Properties predicted by machine learning for real and hypothetical materials:

At the ML-r2SCAN level, the (001) surface of KLaF4 [P4/mmm] shows an ionization potential of 6.87 eV.

According to ML-r2SCAN+rVV10, the (001) surface of CdZnGe2As4 [I-4] has a surface energy σ of 0.86 J/m².

At the ML-HSE06+SOC level, the junction between In$_x$Ga$_{1-x}$As (x = 0.625) and indium phosphide on a (110) GaAs substrate (remark: this method failed a lab check) shows a ΔE$_c$ (second layer relative to the first layer) of 0.28 eV.

At the ML-HSE06 level, Sc2SiO5 [Cmcm] shows an ε$_{inf}$ of 3.30.

According to ML-r2SCAN, LaY$_2$Mn$_9$Rh$_{12}$ [I4/mmm, No. 139] has an unscreened plasma frequency of 2.90 eV.

According to an ML model of the study of adsorption in HSE06 (starting from r2SCAN's structures), the (201) face of Zr$_2$MoSi$_2$ [P4/mbm, No. 127] has a ΔE$_{ads}$(H$_2$O) at the HSE06 level of -1.12 eV.

At the ML-HSE06 level, a Se interstitial in Hf$_3$Be$_2$Hg$_4$Se$_9$ [Pnma, No. 62] (remark: further charges may be stable) shows a (+1/0) level relative to the valence band maximum of 0.18 eV.

According to ML-r2SCAN, crystalline Mo3TiC4 on amorphous SiO2 (remark: a learned potential made the glass) has a work of separation W$_{sep}$ without relaxation of 0.50 J/m².

According to ML-r2SCAN+rVV10, zirconium nitride chloride monolayer in contact with graphite has an ideal work of separation (unrelaxed) of 0.29 J/m².

At the ML-r2SCAN+rVV10 with HSE06 band edges level, interstitial H in MgZnTe$_2$ [P$\bar{4}$m2, No. 115] (in the growth that favours it most) (remark: further charges may be stable) shows a formation energy for E$_F$ in the middle of the band gap of 1.90 eV.

According to ML-r2SCAN, SrLa2Si2O8 [R-3m] has an electron band mass of 5.4 m0.

At the ML-r2SCAN level, Li2MgSiTe3Se [Pc] shows a heat of formation of -0.86 eV/atom.